* SrPt2InGa intermetallic (P4/nmm, tetragonal): ML-r²SCAN R(550 nm) 62.5 %